These calculated values have been blurred a little, so none is exact

Calculations on Y substituting for Hf in polar orthorhombic HfO2 with approximate HSE06 (remark: the host may rearrange around Y_Hf(+1)) yield a ε(+1/0) − E_V of 0.29 eV. Calculations on B on Si's site next to N on O's site in HfSiO4 (space group I41/amd) with approximate HSE06 (remark: B_Si–N_O(+1) has rearranged away from the named sites) yield a +1/-1 charge-state transition energy above the VBM of 2.79 eV. Calculations on Ca replacing a Zr atom in monoclinic ZrO2 (space group P21/c) with approximate HSE06 (remark: the host may rearrange around Ca_Zr(0)) yield a ε(0/-2) referenced to the valence band edge of 1.05 eV.